Please note that all values here are machine-learned estimates of the indicated method's results, not actual calculations or measurements. Some random noise has been added.

The ML-predicted r²SCAN functional places the segregation energy (minimum dopant energy over interface sites minus its energy within the semiconductor) for the Ta2B (relaxed from COD 1511330)/Si(111) interface with an interstitial gold atom (remark: an idealized interface) at -2.8 eV.
Note on Sb(0001) deposited over silicon impurities at 1.1e15 cm⁻² on MoO2(010) (remark: not checked against measurements): relaxed work of separation with ML-predicted r²SCAN is 0.3 J/m2.
Applied to carbon on a host lattice site at the interface of V3Si (A15) on Ge(001) (remark: an idealized interface), ML-predicted r²SCAN gives the interfacial dopant segregation energy as about -2.60 eV.
The predicted binding energy (positive if they attract) (between neutral defects) for Au on Si's site next to Pt on Ge's site in zinc-blende SiGe (F-43m, an ordered alloy), using ML-predicted HSE06, is 0.4 eV.
Applied to an interface between Ni3Ge (Cu3Au type) and Si(110) containing tin occupying one Si site (remark: an idealized interface), ML-predicted r²SCAN gives the solute segregation energy (energy with the dopant at its preferred interface site less that with it in the semiconductor) as -0.4 eV.
